Task: estimate the ML-r2SCAN+rVV10 result for GeSSe3Zr (Cmc21, No. 36) (at 300 K).
Answer: monoisotopic lattice thermal conductivity 7.5 W/m·K

Q: What does ML-r²SCAN give for Sr4ZrO6 (P1) (at 300 K)?
A: The monoisotopic lattice thermal conductivity is 2.83 W/m·K.

Task: estimate the ML-r2SCAN+rVV10 result for AlLa3Se6 (Cmc21, No. 36).
Answer: direction-averaged phonon thermal conductivity of the isotopically pure crystal at room temperature from the Boltzmann transport equation with r2SCAN 1.99 W/m·K

Task: estimate the ML-r²SCAN result for CuIrO6Y2 (R-3, No. 148) (at 300 K).
Answer: monoisotopic lattice thermal conductivity 2.44 W/m·K

Task: estimate the ML-r2SCAN+rVV10 result for Ge7SbTe7AsS8 (P1) (at 300 K).
Answer: monoisotopic lattice thermal conductivity 1.14 W/m·K

Q: What does ML-r²SCAN give for La3Se2SN (Fdd2) (temperature: 300)?
A: The direction-averaged phonon thermal conductivity of the isotopically pure crystal at room temperature from the Boltzmann transport equation with r2SCAN is 1.68 W/m·K.

Q: What does ML-r2SCAN+U give for Mn3WO6 (R3) (at 300 K)?
A: The monoisotopic lattice thermal conductivity is 3.6 W/m·K.

Q: What does ML-r²SCAN give for EuO6SbSr2 (P21/c, No. 14)?
A: The direction-averaged phonon thermal conductivity of the isotopically pure crystal at room temperature from the Boltzmann transport equation with r2SCAN is 3.16 W/m·K.

Task: estimate the ML-r2SCAN+rVV10 result for AlBBeS4 (I-4, No. 82).
Answer: direction-averaged phonon thermal conductivity of the isotopically pure crystal at room temperature from the Boltzmann transport equation with r2SCAN 31.4 W/m·K

Task: estimate the ML-r²SCAN result for InNa3Te3 (P21/c, No. 14).
Answer: direction-averaged phonon thermal conductivity of the isotopically pure crystal at room temperature from the Boltzmann transport equation with r2SCAN 0.38 W/m·K

Task: estimate the ML-r²SCAN result for C3ClNaO9Sm2 (P-6m2, No. 187) (at 300 K).
Answer: monoisotopic lattice thermal conductivity 2.13 W/m·K

Task: estimate the ML-r2SCAN+U result for NbMoO4 (C2/c) (at 300 K).
Answer: monoisotopic lattice thermal conductivity 10.2 W/m·K

Q: What does ML-r²SCAN give for Cu3O7SrV (C2221, No. 20) (at 300 K)?
A: The monoisotopic lattice thermal conductivity is 2.11 W/m·K.

Task: estimate the ML-r2SCAN+rVV10 result for boron phosphide (BP) (R3m, No. 160) (temperature: 300).
Answer: direction-averaged phonon thermal conductivity of the isotopically pure crystal at room temperature from the Boltzmann transport equation with r2SCAN 323 W/m·K

Q: What does ML-r2SCAN+U give for Co3NiO8Sr (R-3m, No. 166) (at 300 K)?
A: The monoisotopic lattice thermal conductivity is 14.3 W/m·K.

Task: estimate the ML-r²SCAN result for Ba7Cu4La16O40Pt4V (C2, No. 5).
Answer: direction-averaged phonon thermal conductivity of the isotopically pure crystal at room temperature from the Boltzmann transport equation with r2SCAN 1.46 W/m·K